Estimates, from a fitted model

Columns: ML-estimated enthalpy of formation [eV per atom]; ML-estimated Young's modulus [gigapascals]; ML-estimated volume modulus [GPa]; ML-estimated Debye temperature θ_D [K]
BaCo(CO3)2 = -2.02 78 68 380
Bi3O = -0.40 49.3 53 140
NiSi2O5 = -2.65 183 128 670
NaTl9O5 = -0.68 28.3 25.8 130
Be2SiI8 = -0.54 16.2 11.4 120
Ca3Cs2Cd2F12 = -3.38 60 48.1 290
V2Si5 [P4/mbm] = -0.35 321 161 750
CuVO5Na3 [P-1] = -1.99 70 55 400
MgHfP2 = -1.13 150 96 390
MgMoS4 = -0.84 42.4 35.1 260
Na4Mn5V4O17 = -2.32 100 88 460
Al5Sn3 = 0.01 68 59 280
BaMn4O9 [C2/c] = -2.18 132 104 420
Cs2NaAuBr6 = -1.29 17.5 14.7 120
Ca2.55Mg0.45MnN3 = -0.99 127 92 460
Na2Nb3Br17 = -1.14 17.1 11.6 130
K3Pt2 = -0.11 25.8 24.6 150
ordered Cs0.5Na1.5Te = -1.13 22.4 17.0 170
Rb2C2S4 [P21/c] = -0.58 16.1 13.9 170
Ba3Te3Ir2S3 = -1.29 61 52 190
SrCe [R-3m] = -0.01 22.7 15.8 140
La3Fe5O12 = -2.56 155 140 460
GePt3S8 = -0.41 87 58 270
La2CdF8 = -3.87 89 82 320
Li0.29Ag1.71 = -0.08 74 88 220
MgP2 = -0.53 68 51 410
SrCoBr4 = -1.51 23.0 20.3 160
ZrS2O4 = -2.12 59 38.6 320
Ag3PSe3 = -0.15 21.6 30.0 130
Nb21O8 = -1.20 255 233 410
PtAg2F6 = -1.38 24.8 32.8 160
KTlO2 [R-3m] = -1.21 92 84 290